- Na2SrGeO4 (010) surface in Pmn21, orthorhombic: ML-DFT-r2SCAN ionization potential 4.73 eV
- Ra2Y4Al4Se7O7 (023) surface in P-1, triclinic: ML-r2SCAN+rVV10 ionization potential 5.22 eV
- silicon diphosphide (SiP2) in Pbam, orthorhombic, (100) surface: ML-DFT-r2SCAN ionization potential 5.79 eV
- TiAsF7 (110) surface in P213, cubic: ML-r2SCAN+rVV10 ionization potential 9.19 eV